Compound; Symmetry; Functional; Bulk modulus B_0 [GPa]
trigonal CoPtSn₂; P3̄m1, #164; ML-r2SCAN+rVV10; 133
tetragonal NaZr₂N₃; I4/mmm, #139; ML-DFT-r2SCAN; 152
monoclinic LiMg₈Nb₄Ru₆; Pm, #6; ML-DFT-r2SCAN; 104
trigonal Y₂UO₆; P3̄m1, #164; ML-DFT-r2SCAN; 191
cubic CaYZn₂; Pm3̄m, #221; ML-DFT-PBEsol; 53
tetragonal AlZn₁₅Ga₂P₃; P4/mmm, #123; ML-DFT-r2SCAN; 77
monoclinic Ce₁₇GaCr₁₁; Cm, #8; ML-DFT-r2SCAN; 41
TiMnRhIr; R-3m; ML-DFT-r2SCAN; 213
orthorhombic Si₆Ni₄Rh₃; Imm2, #44; ML-DFT-r2SCAN; 202
rhombohedral Hf₉Zn₆Ga₄NiRu₂; R3m, #160; ML-DFT-r2SCAN; 137
hexagonal Mn₄CuZnC₂; P6̄m2, #187; ML-r2SCAN+rVV10; 152
Zr7Ta8GeC16; P-1; ML-DFT-r2SCAN; 282
SrPr2MgSc2O9; P1; ML-r2SCAN+U; 149
hexagonal Pr₃Ag₄BiSe₆S₂; P6₃/m, #176; ML-r2SCAN+rVV10; 63
cubic MgY₆O₆N₂; Fm3̄m, #225; ML-DFT-r2SCAN; 161
SrBr2; Pbcn; ML-r2SCAN+rVV10; 26
hexagonal ordered In₀.₅Ga₁.₅Pd; P6/mmm, #191; ML-DFT-r2SCAN; 107
tetragonal HfZrAg₃; P4/nmm, #129; ML-DFT-r2SCAN; 122
BaY5Zn6; Cmmm; ML-DFT-r2SCAN; 54
trigonal Li₂ReCl₆; P3̄1m, #162; ML-r2SCAN+rVV10; 23
orthorhombic Gd(SO₃)Cl; Pnma, #62; ML-DFT-r2SCAN; 42
monoclinic KNdZrWO₆; P2₁, #4; ML-r2SCAN+U; 162
PuV3W6S12; Im-3m; ML-DFT-r2SCAN; 110
(SF6)(F2); P-1; ML-r2SCAN+rVV10; 10
MgSc6Ni5Pt4Rh2; I4/mmm; ML-DFT-r2SCAN; 153
KBaBiTeO6; P-1; ML-DFT-r2SCAN; 114
tetragonal Ti₂SnC; P4/nmm, #129; ML-DFT (LDA); 140
Sr3Cu16Ag7; P1; ML-DFT-r2SCAN; 92
tetragonal La₂Ir₃PdGa₄; P4̄m2, #115; ML-DFT-r2SCAN; 136
LaTi4Co5; C2/m; ML-DFT-r2SCAN; 115
orthorhombic Ag₃SeF₆; Cmc2₁, #36; ML-r2SCAN+rVV10; 36
orthorhombic MgZrMn₈NiO₂₅; Amm2, #38; ML-r2SCAN+U; 95